Calculated results with some random noise added

A complex of a C_O substitution and F replacing an O atom in HfZrO4 (space group Pc) (an ordered alloy) was studied in approximate HSE06, where its charge-conserving binding energy for C_O(0) + F_O(+1) → C_O–F_O(+1) equals 0.29 eV.

C on Si's site next to Cl on C's site in 4H-SiC was studied in approximate HSE06 (remark: C_Si–Cl_C can rearrange into a lower defect), where its charge-conserving binding energy for C_Si(0) + Cl_C(+3) → C_Si–Cl_C(+3) equals 1.78 eV.